Estimated by a model fitted to DFT

formula & symmetry & system & method & remark & result \\
\hline
monoclinic HfO2 & P21/c & As at a site normally held by O directly beside the Lu-on-Hf substitution & ML-HSE06 & shallow levels aren't counted & thermodynamic charge transition level (0/-2) from the valence band 2.75 eV \\
monoclinic ZrO2 & - & In on Zr's site next to interstitial Li & ML-HSE06 & - & binding energy at E_F = the host's own trapped hole's level 0.02 eV \\